Estimated by a model fitted to DFT

{"formula": "c-BAs", "case": "1NN complex of a single Sn atom replacing B with the Se_As substitutional defect", "xc": "ML-HSE06", "binding energy (positive if they attract) (Se_As(-1) + Sn_B(+1) → Se_As–Sn_B(0)) [eV]": 0.96}
{"formula": "In2O3", "case": "interstitially diffusing W [+4], bixbyite", "xc": "ML-predicted r2SCAN", "kinetic barrier to long-range diffusion [eV]": 1.69}
{"formula": "beta-trisilicon tetranitride", "sg": "P6₃/m", "case": "complex of substitutional O on the N site and a vanadium interstitial", "xc": "surrogate hybrid DFT (HSE06)", "remark": "shallow levels aren't counted", "transition level ε(2-/3-) measured from the VBM [eV]": 5.6}
{"formula": "corundum (Al2O3)", "case": "1NN complex of Ca on the Al sublattice with one C atom in an interstitial position", "xc": "surrogate HSE06", "pair binding energy (Ca_Al(-1) + C_i(+4) → Ca_Al–C_i(+3)) [eV]": 2.61}
{"formula": "β-Ga2O3", "case": "nearest-neighbor pair of Mo replacing a Ga atom and Al substituting for Ga", "xc": "ML-HSE06", "binding energy (positive if they attract) (between neutral defects) [eV]": -0.01}
{"formula": "2H-WSe2", "case": "complex of a Mg_W substitution and Ti at a W site", "xc": "surrogate HSE06", "equilibrium binding energy at mid-gap [eV]": 0.08}
{"formula": "3C-SiC", "case": "Be_Si-N_C pair", "xc": "estimated HSE06", "complex binding energy for total charge -1 [eV]": 1.79}
{"formula": "hexagonal La2O3", "sg": "P-3m1", "case": "Cu_La substitutional defect with Be occupying one La site as its nearest neighbour", "xc": "surrogate HSE06", "binding energy of the +1 complex [eV]": 1.1}
{"formula": "monoclinic HfO2", "sg": "P21/c", "case": "Be_Hf substitutional defect directly beside a single Mg atom replacing Hf", "xc": "ML-estimated HSE06", "pair binding energy at total charge -1 [eV]": 1.45}
{"formula": "CaF2", "case": "interstitial Ga atoms carrying total charge +1, fluorite-type", "xc": "estimated HSE06", "migration barrier [eV]": 1.05}
{"formula": "wurtzite AlN", "case": "nearest-neighbor pair of S in place of one N atom and a Fe atom occupying an Al site", "xc": "ML-HSE06", "stabilization energy of the pair in Fe_Al(0) + S_N(+1) → Fe_Al–S_N(+1) [eV]": 0.25}
{"formula": "bulk 2H-MoS2", "case": "complex of substitutional lanthanum on the molybdenum sublattice and oxygen at a sulfur site", "xc": "ML-HSE06", "neutral binding energy [eV]": 0.88}
{"formula": "zinc-blende GaAs", "case": "Lu on Ga's site next to interstitial Ga", "xc": "estimated HSE06", "remark": "shallow levels aren't counted", "+3/+1 level relative to the VBM [eV]": 0.48}
{"formula": "HfZrO4", "sg": "Pc", "case": "complex of P substituting for Hf and the N_O substitutional defect at nearest-neighbour separation, an ordered alloy", "xc": "ML-estimated HSE06", "binding energy (positive if they attract) (N_O(+1) + P_Hf(+1) → N_O–P_Hf(+2)) [eV]": 1.17}
{"formula": "α-quartz SiO2", "case": "Cd at a site normally held by Si as a nearest neighbour of one Zr atom in place of a host Si atom", "xc": "surrogate HSE06", "binding energy (positive if they attract) (between neutral defects) [eV]": 0.88}
{"formula": "ceria (CeO2)", "sg": "Fm-3m", "case": "Ge_Ce-P_O pair", "xc": "ML-HSE06", "binding energy (positive if they attract) (Ge_Ce(0) + P_O(+1) → Ge_Ce–P_O(+1)) [eV]": 1.85}
{"formula": "wurtzite GaN", "sg": "P63mc", "case": "S on N's site next to interstitial K", "xc": "ML-estimated HSE06", "fixed-charge binding energy (q = +2) [eV]": -0.45}
{"formula": "zinc-blende AlAs", "case": "Nb atom at an interstitial site, q = -1", "xc": "surrogate HSE06", "long-range migration barrier [eV]": 1.83}
{"formula": "TiO2", "sg": "P42/mnm", "case": "Pd on interstitial sites carrying total charge 0, rutile", "xc": "ML-predicted r2SCAN", "hopping barrier for long-range diffusion [eV]": 0.8}
{"formula": "NiSi2", "case": "diffusing H interstitials, fluorite-type", "xc": "surrogate r2SCAN", "long-range migration barrier [eV]": 0.51}
{"formula": "GeO2", "sg": "P42/mnm", "case": "N_O bound to a nearest-neighbour O vacancy in charge state -1, rutile", "xc": "ML-r2SCAN", "migration barrier [eV]": 3.71}
{"formula": "wurtzite BeO", "case": "P_O substitution paired with a Li atom at an interstitial site", "xc": "surrogate HSE06", "binding energy of the complex formed via P_O(-1) + Li_i(-1) → P_O–Li_i(-2) [eV]": 0.23}
{"formula": "GaSb", "sg": "F-43m", "case": "Hf migration by the interstitial mechanism, zinc-blende, charge 0", "xc": "estimated r2SCAN", "rate-limiting migration barrier [eV]": 1.35}
{"formula": "rhombohedral LaAlO3", "sg": "R-3c", "case": "nearest-neighbor pair of interstitial Ni and As substituting for O", "xc": "ML-predicted HSE06", "remark": "shallow levels aren't counted", "transition level above valence band (+8/+7) [eV]": 0.15}
{"formula": "Si-I", "case": "nearest-neighbor pair of a Mn_i interstitial and P in place of one Si atom", "xc": "estimated HSE06", "remark": "shallow levels aren't counted", "transition level below conduction band (+1/0) [eV]": 0.27}
{"formula": "ZrSiO4", "sg": "I41/amd", "case": "Ag_Zr substitutional defect as a nearest neighbour of the Sb_Zr substitutional defect", "xc": "estimated HSE06", "remark": "shallow levels aren't counted", "thermodynamic -2/-4 level above the valence band [eV]": 4.98}
{"formula": "monoclinic ZrO2", "sg": "P21/c", "case": "Sb on Zr's site next to Sr on Zr's site", "xc": "ML-predicted HSE06", "remark": "shallow levels aren't counted", "-1/-3 level, VBM-referenced [eV]": 3.96}
{"formula": "rutile SnO2", "case": "S on O's site next to W on Sn's site", "xc": "ML-predicted HSE06", "binding energy (positive if they attract) (S_O(0) + W_Sn(+1) → S_O–W_Sn(+1)) [eV]": 0.19}
{"formula": "crystalline InGaZnO4, with Ga and Zn ordered in rows", "case": "complex of K replacing an In atom and an O_i interstitial", "xc": "ML-HSE06", "binding energy (positive if they attract) (K_In(0) + O_i(0) → K_In–O_i(0)) [eV]": 1.22}
{"formula": "h-BN", "case": "first-neighbour pair formed by the K interstitial and substitutional Mg on the B site", "xc": "ML-estimated HSE06", "binding energy of the pair in charge state +2 [eV]": 0.5}
{"formula": "cuprite (Cu2O)", "case": "Mg on Cu's site next to Te on O's site", "xc": "ML-HSE06", "remark": "shallow levels aren't counted", "CBM-referenced depth of ε(0/-1) [eV]": 0.25}
{"formula": "diamond", "case": "iron atom at an interstitial site beside tin substituting for carbon", "xc": "estimated HSE06", "remark": "shallow levels aren't counted", "transition level above valence band (+1/0) [eV]": 3.58}